Approximate values from a learned model for possibly hypothetical materials (not first-principles results):

At the ML-DFT-HSE06 level, a missing lithium atom in Ag2LiSbS4 (I-42m, tetragonal) (remark: further charges may be stable) shows an E(0/-1) - E_VBM of 0.2 eV.
According to ML-DFT-HSE06, lead replacing bismuth in Bi2Mg2Ba (P-3m1, trigonal) (remark: further charges may be stable) has an E(0/-1) - E_VBM of 0.1 eV.